{"compound": "La1 Li6 Pd4 Te1", "space_group": "P2/m", "method": "ML-DFT-r2SCAN", "lowest volume plasmon energy E_p [eV]": 10.9}
{"compound": "Au1 Ca1 Ni4 Tl2 Y6", "space_group": "P21/m", "method": "ML-DFT-r2SCAN", "lowest volume plasmon energy E_p [eV]": 12.2}
{"compound": "Ge4 Pt4 Sr3", "space_group": "I-43m", "method": "ML-DFT-r2SCAN", "lowest volume plasmon energy E_p [eV]": 13.0}
{"compound": "Al4 Ba1 Zn2", "space_group": "Cmmm", "method": "ML-DFT-r2SCAN", "lowest volume plasmon energy E_p [eV]": 12.2}
{"compound": "Ni5 Ti6 W1", "space_group": "P-43m", "method": "ML-DFT-r2SCAN", "lowest volume plasmon energy E_p [eV]": 14.9}
{"compound": "Al3 Rh5 Sn1 Zr1", "space_group": "I-4m2", "method": "ML-DFT-r2SCAN", "lowest volume plasmon energy E_p [eV]": 18.2}
{"compound": "SrAl2AgW", "space_group": "I4mm", "method": "ML-DFT-r2SCAN", "lowest volume plasmon energy E_p [eV]": 12.9}
{"compound": "Bi1 S1 Zr2", "space_group": "P63/mmc", "method": "ML-DFT-r2SCAN", "lowest volume plasmon energy E_p [eV]": 17.9}
{"compound": "TiMn2O2", "space_group": "I4/mmm", "method": "ML-DFT-r2SCAN", "lowest volume plasmon energy E_p [eV]": 6.1}
{"compound": "Al4 Ge1 Pd3", "space_group": "P4/mmm", "method": "ML-DFT-r2SCAN", "lowest volume plasmon energy E_p [eV]": 17.9}
{"compound": "Ag4 Ba1 La1 Pt2", "space_group": "Amm2", "method": "ML-DFT-r2SCAN", "lowest volume plasmon energy E_p [eV]": 9.5}
{"compound": "Cu4 Ir1 Y5", "space_group": "P4/mmm", "method": "ML-DFT-r2SCAN", "lowest volume plasmon energy E_p [eV]": 12.2}
{"compound": "Al4 Ca3 Si2", "space_group": "C2/m", "method": "ML-DFT-r2SCAN", "lowest volume plasmon energy E_p [eV]": 13.3}
{"compound": "Eu1 La1 Mg12 Ni4", "space_group": "P4/mmm", "method": "ML-DFT-r2SCAN", "lowest volume plasmon energy E_p [eV]": 11.3}
{"compound": "ordered Hf0.25Zr0.75P", "space_group": "P3m1", "method": "ML-DFT-r2SCAN", "lowest volume plasmon energy E_p [eV]": 19.1}
{"compound": "Ir2TaAl", "space_group": "I4/mmm", "method": "ML-DFT-r2SCAN", "lowest volume plasmon energy E_p [eV]": 20.0}
{"compound": "Ga1 Pr1 Te2", "space_group": "Pmmm", "method": "ML-r2SCAN+rVV10", "lowest volume plasmon energy E_p [eV]": 14.6}
{"compound": "La2 Mg1 Sc3", "space_group": "P63/mmc", "method": "ML-DFT-r2SCAN", "lowest volume plasmon energy E_p [eV]": 11.2}
{"compound": "Mg1 Sb2 Sc1", "space_group": "R-3m", "method": "ML-DFT-r2SCAN", "lowest volume plasmon energy E_p [eV]": 15.2}
{"compound": "Al2 Sr4 Y3", "space_group": "C2/m", "method": "ML-DFT-r2SCAN", "lowest volume plasmon energy E_p [eV]": 10.1}
{"compound": "Al3 Rh1 Sc4", "space_group": "P4/mmm", "method": "ML-DFT-r2SCAN", "lowest volume plasmon energy E_p [eV]": 14.0}
{"compound": "La8IrTi2", "space_group": "C2/m", "method": "ML-DFT-r2SCAN", "lowest volume plasmon energy E_p [eV]": 10.9}
{"compound": "K1 N1 Si2 Ti1", "space_group": "P4/mmm", "method": "ML-DFT-r2SCAN", "lowest volume plasmon energy E_p [eV]": 12.3}
{"compound": "Pr4TaMoC2N2", "space_group": "R3m", "method": "ML-DFT-r2SCAN", "lowest volume plasmon energy E_p [eV]": 13.6}